Estimated by a model fitted to DFT

At the ML-estimated r2SCAN level, Ti migration by the interstitial mechanism in In2O3 in Ia-3 (bixbyite, charge +2) shows a migration barrier of 1.61 eV.
According to ML-estimated r2SCAN, the -2 state of Cd-site Ta with an adjacent Cd vacancy in zinc-blende CdTe has a migration enthalpy of 1.35 eV.
At the surrogate r2SCAN level, the +1 state of interstitially diffusing B in orthorhombic Si2N2O shows a migration barrier of 0.96 eV.
At the estimated HSE06 level, the +2 state of Ba_i in 4H-SiC shows an energy barrier for diffusion (excluding formation) of 2.29 eV.
According to ML-predicted r2SCAN, interstitially diffusing Ru with charge +2 in Si in Fd-3m (diamond-cubic) has an energy barrier for diffusion (excluding formation) of 1.28 eV.